ML-DFT-r2SCAN gives Ag2 Al1 La1 Zn1 (space group Imm2) an imaginary part of the dielectric function at 633 nm of 12.9.